| formula | space group | system | functional | remark | result |
|---|---|---|---|---|---|
| scandium aluminum fluoride ScAlF6 | R-3 | for T = 300 K | ML-r2SCAN+U | - | isotopically pure lattice thermal conductivity 6.0 W/(m K) |
| SiO2–HfO2–B2O3 glass (62 mol% SiO2, 31 mol% HfO2, 7 mol% B2O3) | - | - | ML-r2SCAN+rVV10 | a learned potential made the glass | formation energy -3.10 eV/atom |
| magnesium lutetium aluminum nitride Mg3LuAlN4 | Cm | - | ML-r2SCAN meta-GGA | - | formation energy -1.23 eV per atom |
| Bi12TiO20 | I23 | - | ML-r2SCAN, averaged at 300 K, over all directions | - | mean hole mass 1.96 mₑ |
| aluminum gallium nitride Al4GaN5 | P21 | (10-2)-oriented surface | ML-r2SCAN+rVV10 | - | ionization energy 5.89 eV |
| strontium copper fluoride SrCu2F8 | I422 | K-on-Sr substitution, at the defect's most favorable μ limit | ML-r2SCAN with HSE06 band edges | further charges may be stable | formation energy with Fermi level in mid gap 1.34 eV |
| Ga0.3125In0.6875As/Ga0.75In0.25As heterostructure (substrate: InP(001)) | - | - | ML-HSE06 + SOC | this method failed a lab check | electron barrier from the first layer into the second 0.16 eV |
| Bi2Ga8In2Se9S9 | Cmc21 | (041)-oriented surface | ML-r2SCAN+rVV10 | - | surface energy 0.49 J/m² |
| copper indium telluride CuIn3Te5 | Pm | - | ML-r2SCAN+rVV10 | - | formation energy -0.35 eV per atom |
| lithium oxide (110) with a magnesium(0001) overlayer | - | - | ML-r2SCAN+rVV10 | this method failed a lab check | work of separation 0.80 J/m² |
| Be2Sn2AsP3 | C2 | - | ML-r2SCAN meta-GGA | - | electron effective mass 0.39 electron masses |
| amorphous SiO2/HfO2 with a mixed-oxide dipole layer (75% Ga, 25% In) | - | - | ML-r2SCAN meta-GGA | a learned potential made the glass; this method failed a lab check; the HfO2 is largely crystalline | threshold shift 0.047 V |
| GaSi4As | Cm | (31-1)-oriented surface | ML-r2SCAN meta-GGA | - | surface energy 1.23 J/m² |
| monolayer WSe2 on TiSe2 | - | - | ML-r2SCAN+rVV10 with HSE06 band edges | this method failed a lab check | electron barrier 1.80 eV |
| BiSbO4 | C2/c | Sn-on-Sb substitution, at the defect's most favorable μ limit | ML-r2SCAN with HSE06 band edges | further charges may be stable | formation energy with Fermi level in mid gap 0.63 eV |
| rubidium iron oxide Rb5Fe3O6 | I-42d | for T = 300 K | ML-r2SCAN+U | - | isotopically pure lattice thermal conductivity 0.80 W/(m K) |
| Zr-V-Ru compound Zr3VRu4 | P4/mmm | - | ML-r2SCAN meta-GGA | - | plasma frequency 3.71 eV |
| ruthenium diphosphide (010) deposited on rhombohedral germanium telluride (11-20) | - | - | ML-r2SCAN+rVV10 | this method failed a lab check | work of separation 1.16 J/m² |
| LaKTeO5 | Pnma | (100)-oriented surface | ML-r2SCAN meta-GGA | - | ionization energy 4.90 eV |
| MnLuGeO5 | P-1 | - | ML-r2SCAN+U and HSE06 | - | static dielectric constant 13.4 |
| calcium oxide (100)/hexagonal boron nitride (0001) heterostructure | - | - | ML-r2SCAN+rVV10 with HSE06 band edges | - | valence offset (film less substrate) 1.62 eV |
| indium monoselenide (0001) [P63/mmc] deposited on copper(111) | - | - | ML-r2SCAN+rVV10 | this method failed a lab check | work of separation 0.88 J/m² |
| BaTlAsTeO6 | P4/nmm | (101)-oriented surface | ML-r2SCAN+rVV10 | - | ionization energy 5.58 eV |
| indium aluminum sulfide InAl3S6 | P-1 | Si-on-Al substitution, at the defect's most favorable μ limit | ML-r2SCAN with HSE06 band edges | further charges may be stable | formation energy with Fermi level in mid gap 0.11 eV |